# ML estimates for known or invented materials (not calculations)

compound & functional & remark & Young's modulus [GPa] \\
\hline
amorphous Si78Ca12Y10 oxynitride with 40% N & ML-r2SCAN+rVV10 & a learned potential made the glass & 123 \\
a-(Bi2O3)0.435(ZrO2)0.387(La2O3)0.177 & ML-r2SCAN+rVV10 & a learned potential made the glass & 60 \\
a-Si0.66Al0.34O0.68N0.77 & ML-r2SCAN+rVV10 & a learned potential made the glass & 181 \\
amorphous Si54N32H14 at 2.273 g/cm³ & ML-r2SCAN+rVV10 & a learned potential made the glass & 121 \\
amorphous Ge45Se32Te23 & ML-r2SCAN+rVV10 & a learned potential made the glass & 26.1 \\
a-Nb52Sb14Se34 (at.%) & ML-r2SCAN+rVV10 & a learned potential made the glass & 75 \\
amorphous Al15Te85 & ML-r2SCAN+rVV10 & a learned potential made the glass & 20.5 \\
a-Si28Te24Se43S5 (at.%) & ML-r2SCAN+rVV10 & a learned potential made the glass & 12.8 \\
a-SnO2–In2O3–Ga2O3 (59.2 mol% SnO2, 20.4 mol% In2O3, 20.4 mol% Ga2O3) & ML-r2SCAN+rVV10 & a learned potential made the glass & 122 \\
a-Ge33Te12Se55 (at.%) & ML-r2SCAN+rVV10 & a learned potential made the glass & 17.3 \\
a-Ge30As61Sb9 (at.%) & ML-r2SCAN+rVV10 & a learned potential made the glass & 40.9 \\
Ca69Sc3B28 metallic glass (at.%) & ML-DFT-r2SCAN & a learned potential made the glass; the modulus is about 15% above a fully relaxed glass's & 22.3 \\
a-Ge29Te30Se41 (at.%) & ML-r2SCAN+rVV10 & a learned potential made the glass & 17.4 \\
a-(BaO)0.62(TiO2)0.38 & ML-r2SCAN+rVV10 & a learned potential made the glass & 50.0 \\
a-Si0.73Ti0.27O1.66N0.23 & ML-r2SCAN+rVV10 & a learned potential made the glass & 83 \\
amorphous Si56Sb44 oxide & ML-r2SCAN+rVV10 & a learned potential made the glass & 61 \\
a-(MgO)0.56(TiO2)0.44 & ML-r2SCAN+rVV10 & a learned potential made the glass & 124 \\
a-(TeO2)0.726(Na2O)0.274 & ML-r2SCAN+rVV10 & a learned potential made the glass & 35.9 \\
W57Zr25Al18 metallic glass (at.%) & ML-DFT-r2SCAN & a learned potential made the glass; the modulus is about 15% above a fully relaxed glass's & 151 \\
Cu61Hf20Si19 metallic glass (at.%) & ML-DFT-r2SCAN & a learned potential made the glass; the modulus is about 15% above a fully relaxed glass's & 117 \\
a-(HfO2)0.54(WO3)0.46 & ML-r2SCAN+rVV10 & a learned potential made the glass & 69 \\
amorphous Al94Sr6 oxide & ML-r2SCAN+rVV10 & a learned potential made the glass & 146 \\
a-GeO2–ZrO2–SiO2 (49 mol% GeO2, 36 mol% ZrO2, 15 mol% SiO2) & ML-r2SCAN+rVV10 & a learned potential made the glass & 77 \\
a-(HfO2)0.877(Sc2O3)0.07(ZrO2)0.053 & ML-r2SCAN+rVV10 & a learned potential made the glass & 149 \\